Rough figures, taken from calculations and perturbed at random

Within approximate r2SCAN, mobile interstitial Li carrying total charge +1 in InGaZnO4 (ordered crystalline) is found to have a kinetic barrier to long-range diffusion (along [0 1 0]) of 0.39 eV.

Co migration by the interstitial mechanism in HfO2 [Pca21] (polar orthorhombic, charge 0, unpaired electrons: 1) was studied in approximate r2SCAN, where its migration barrier (along [0 0 1]) equals 1.55 eV.

The +2 state of mobile interstitial Zn in In2O3 [Ia-3] (bixbyite) was studied in approximate r2SCAN, where its hopping barrier for long-range diffusion (in all three dimensions) equals 0.01 eV.

Within approximate HSE06, migration of interstitial Al in Cu2O [Pn-3m] (cuprite, charge +1) (remark: The r2SCAN search in the smaller supercell gave a path whose top lies 0.6 eV above this path's highest saddle in that same cell; r2SCAN's barrier changed by +0.35 eV from the smaller supercell to the larger, so it may not be converged in the cell's size; In r2SCAN a form with the displaced host atom further from the guest, or the host further rearranged, lies up to 0.2 eV below the lowest compact form) is found to have a migration enthalpy (in all three dimensions) of 1.03 eV.

Au migration by the interstitial mechanism in La2O3 [P-3m1] (hexagonal, charge -1) was studied in approximate r2SCAN (remark: In r2SCAN a form with the displaced host atom further from the guest, or the host further rearranged, lies up to 0.2 eV below the lowest compact form), where its migration barrier (within the (0 0 1) plane) equals 0.27 eV.

Within approximate r2SCAN, migration of interstitial In in ZnSe [F-43m] (zinc-blende, charge +1) is found to have an energy barrier for diffusion (excluding formation) (in all three dimensions) of 0.54 eV.

Within approximate r2SCAN, interstitial H atoms in Pt [Fm-3m] (fcc) is found to have a migration barrier (in all three dimensions) of 0.22 eV.

The interstitial Ti atom with charge +4 in GeO2 (rutile) was studied in approximate r2SCAN (remark: In r2SCAN a form with the displaced host atom further from the guest, or the host further rearranged, lies up to 0.3 eV below the lowest compact form), where its migration barrier (along [0 0 1]) equals 0.82 eV.

Within approximate r2SCAN, the +3 state of Ga_int in HfZrO4 [Pc] (ordered ferroelectric) is found to have a kinetic barrier to long-range diffusion (along [1 0 0]) of 1.43 eV.

Diffusing Mn interstitials [0] in rhombohedral LaAlO3 (unpaired electrons: 1) was studied in approximate r2SCAN, where its diffusion barrier (along [1 2 -1]) equals 2.12 eV.

Ti_int in the +3 charge state in GaN [P63mc] (wurtzite, unpaired electrons: 1) was studied in approximate HSE06, where its long-range migration barrier (within the (0 0 1) plane) equals 2.29 eV.

Within approximate HSE06, Ru interstitial carrying total charge +1 in SnO [P4/nmm] (tetragonal, unpaired electrons: 1) (remark: The search reached its limit of time before it had tried every likely hop, so a lower path is likelier than usual) is found to have a migration barrier (within the (0 0 1) plane) of 0.58 eV.

Mobile interstitial Mg in charge state +2 in Si3N4 (β-phase) was studied in approximate r2SCAN, where its kinetic barrier to long-range diffusion (along [0 0 1]) equals 0.54 eV.

N-site F with an adjacent N vacancy in WC-type TaN was studied in approximate r2SCAN, where its diffusion barrier (within the (0 0 1) plane) equals 3.74 eV.

Within approximate HSE06, Sn(i) in charge state 0 in ZrSiO4 (zircon-type) is found to have a rate-limiting migration barrier (along [0 0 1]) of 0.64 eV.

Within approximate r2SCAN, the -1 state of C-site B with an adjacent C vacancy in diamond (unpaired electrons: 2) is found to have an activation energy for migration (in all three dimensions) of 4.18 eV.

Within approximate HSE06, diffusing Si interstitials with charge 0 in AlN (wurtzite) is found to have a migration energy (within the (0 0 1) plane) of 0.81 eV.

The Au interstitial with charge +1 in BeO [P63mc] (wurtzite) was studied in approximate r2SCAN, where its kinetic barrier to long-range diffusion (within the (0 0 1) plane) equals 1.09 eV.

Mobile interstitial F in W (bcc) was studied in approximate r2SCAN, where its rate-limiting migration barrier (in all three dimensions) equals 0.47 eV.

Within approximate HSE06, diffusing Pd interstitials [0] in ZnO [P63mc] (wurtzite) is found to have a migration barrier (in all three dimensions) of 1.09 eV.

Au substituting Ni and migrating via a Ni vacancy in NiSi [Pnma] (orthorhombic) was studied in approximate r2SCAN, where its migration barrier (along [0 1 0]) equals 2.66 eV.

Cl migration by the interstitial mechanism in AlAs [F-43m] (zinc-blende, charge +1) was studied in approximate HSE06, where its diffusion barrier (in all three dimensions) equals 1.68 eV.

Within approximate r2SCAN, the 0 state of mobile interstitial Cr in 4H-SiC (remark: At the highest saddle the closed shell isn't the lowest electronic state; If the spin changes on the way, to 2 unpaired electrons, the barrier in r2SCAN in the smaller cell could be as low as 3.01 eV; If the spin changes on the way, to 4 unpaired electrons, the barrier in r2SCAN could be as low as 2.60 eV; If the spin changes on the way, to 4 unpaired electrons, the barrier in HSE06 could be as low as 2.50 eV) is found to have a kinetic barrier to long-range diffusion (within the (0 0 1) plane) of 3.36 eV.

Zn_Ti with a neighbouring V_Ti in rock-salt TiC was studied in approximate r2SCAN (remark: The search reached its limit of time before it had tried every likely hop, so a lower path is likelier than usual; The C atoms round a vacancy of Ti can bond to each other in many ways, of which a search meets only some), where its energy barrier for diffusion (excluding formation) (in all three dimensions) equals 5.91 eV.

Within approximate r2SCAN, the +2 state of Co atom at an interstitial site in CaF2 [Fm-3m] (fluorite-type, unpaired electrons: 3) (remark: By the program's test, r2SCAN's top is a crossing of two electronic states, and not a smooth saddle) is found to have a migration barrier (in all three dimensions) of 2.69 eV.